Rough figures, taken from calculations and perturbed at random

aluminum nitride, yttrium substitutional on aluminum complexed with a carbon substitutional on nitrogen by approximate HSE06 (remark: C_N–Y_Al(+4) may not be converged; C_N(+5) may not be converged) => E$_{bind}$ (p-type limit, E$_F$ = E$_v$, energy cost of separating the pair) 1.35 eV
diamond cubic Si [Fd-3m], In on Si's site next to interstitial Fe by approximate HSE06 => E$_{bind}$ (p-type limit, E$_F$ = E$_v$, energy cost of separating the pair) 0.31 eV
4H-silicon carbide, interstitial carbon complexed with a boron substitutional on carbon by approximate HSE06 (remark: B_C–C_i(+3) has rearranged away from the named sites) => E$_{bind}$ ((B$_{C}$–C$_{i}$)$^{•••}$ formed from B$_{C}^{•}$ + C$_{i}^{••}$, energy cost of separating the pair) 5.76 eV
ferroelectric orthorhombic hafnia, interstitial hydrogen complexed with a nitrogen substitutional on oxygen by approximate HSE06 => E$_{bind}$ (E$_F$ = E$_v$ + E$_g$/2, energy cost of separating the pair) 1 eV